We used a machine-learned model to estimate what the named method would give for every value below; these are not calculations or measurements. Some random noise has been added.

Note that the surrogate r2SCAN+rVV10 relaxed interfacial work of separation for Rh(111) on Ga₂O₃(100) (β-gallia structure) with 0.50 ML of N where the two meet (remark: this method failed a lab check: a work of adhesion's change between two substrates) is 0.64 J/m2.
Here the binding energy (positive if they attract) (between neutral defects) for Nb on Ge's site next to interstitial Nb in zinc-blende SiGe (F-43m, an ordered alloy) is given by surrogate HSE as about 1.80 eV.
With surrogate HSE, the binding energy (positive if they attract) (between neutral defects) for Cl on Te's site next to interstitial F in zinc-blende CdTe (F-43m) is 1.7 eV.
Note that the surrogate HSE binding energy (positive if they attract) (between neutral defects) for Y on Ge's site next to interstitial Ag in zinc-blende SiGe (F-43m, an ordered alloy) is 2.9 eV.
The table lists the surrogate HSE Eb (energy cost of separating the pair) for neutral defects for a complex of manganese at an interstitial site and an antimony-for-fluorine substitution (Mn(i)–Sb(F)) in cubic calcium fluoride as 4.42 eV.
Based on surrogate HSE, the capture energy (drop in energy on adding one neutral interstitial to the neutral cluster) for interstitial vanadium bound to a vacant site bordered by four In in substitutional positions in diamond-cubic Ge is estimated at 1.6 eV.
For reference, the surrogate r²SCAN segregation energy (dopant energy at the best interface site minus that inside the semiconductor) for an interstitial Cl atom at the plane of contact between TaN and Ge(100) (remark: an idealized interface) is -3.02 eV.
Within surrogate r²SCAN, the interface segregation energy (lowest-energy interface site minus semiconductor bulk site) for a single H interstitial at the ZrMo₂/Si(100) interface (remark: an idealized interface) comes to about -0.8 eV.
